According to ML-r2SCAN on a learned potential's paths, N diffusion via vacancies in ordered Hf0.75Ti0.25N (#221) (path: the easiest) has a diffusion energy barrier of 2.9 eV.